Properties predicted by machine learning for materials that may not exist.

We ran ML-r²SCAN+rVV10 with HSE06 band edges on CaO (100) with a NaBiO$_{3}$ (0001) overlayer and found that its valence offset (film less substrate) is -1.91 eV.
When amorphous Ge33Si18As7Te42 is calculated with ML-r²SCAN+D3 (remark: a learned potential made the glass), the predicted gap without tail states is 1.09 eV.
We ran ML-r²SCAN with hybrid band edges on amorphous Sc$_{0.9}$Mg$_{0.1}$O$_{1.45}$ on top of InAs (remark: a learned potential made the glass; this method failed a lab check) and found that its electron barrier is 3.37 eV.
When a neutral Al-site vacancy in ZrAuAl (space group P6$_{3}$mc, No. 186) (Al-rich) is calculated with ML-DFT (r2SCAN), the defect formation energy is 2.85 eV.
When the (112) surface of AgReO4 (space group I41/a) (from the bulk band edges) is calculated with ML-hybrid DFT (HSE06), the ionization potential is 8.15 eV.
We ran ML-r²SCAN+rVV10 on amorphous Si$_{31.9}$B$_{4.8}$O$_{48.1}$N$_{15.2}$ (remark: a learned potential made the glass) and found that its Young's modulus is 93 GPa.
We ran ML-DFT (r2SCAN) on the Zr$_{4}$Zn$_{5}$(112) surface (space group I4/mmm, No. 139) and found that its work function is 3.83 eV.
When ScAuZn$_{5}$ (space group P4/mmm, No. 123) is calculated with ML-DFT (r2SCAN), the predicted band gap is 0.00 eV.